ML estimates for possibly hypothetical materials (not calculations).

Task: estimate the ML-r2SCAN+rVV10 result for GaRu2Sr2(10-1) in Immm.
Answer: E_vac − EF 2.74 eV

Q: What does ML-DFT (r2SCAN) give for AgNOTh in P4/nmm?
A: The E_f is -1.96 eV/atom.